| formula | symmetry | functional | result |
|---|---|---|---|
| Au₆AlSi | P1̄ | ML-r²SCAN | ε″ (interband, 1 eV) 52 |
| CsK2RbHo2Tm2O8 | Pc | ML-r2SCAN+rVV10 | density 7.0 g/cm^3 |
| LaTlF₆ | P1̄ | ML-r²SCAN | first-order pressure coefficient of the electronic gap 30 meV/GPa |
| Ba₃In₂H₂O₅ | I4/mmm | ML-r²SCAN | bandgap (r2SCAN, SOC not included) 2.2 eV |